* amorphous 29In2O3-37.4SnO2-33.5ZrO2 (mol%): ML-r²SCAN+rVV10 (remark: a learned potential made the glass) formation energy per atom (E_form) -2.29 eV atom⁻¹